Zr3Ga3GeSi2 (P-62m) by ML-r2SCAN -> plasma frequency ω<sub>p</sub> 3.50 eV
film of Ir(111) on Ta<sub>3</sub>N<sub>5</sub>(110) (pseudobrookite structure) by ML-r2SCAN+rVV10 (remark: this method failed a lab check) -> interface separation energy 2.05 J m⁻²